Surrogate-model predictions

Calculations on K_Ga + V_Ga complex in the -5 charge state in GaP [F-43m] (zinc-blende) with surrogate HSE06 yield a rate-limiting migration barrier of 2.39 eV.
With ML-HSE06, we obtain for substitutional S on the C sublattice diffusing with a C vacancy in charge state +1 in C (diamond-cubic) an energy barrier for diffusion (excluding formation) of 7.91 eV.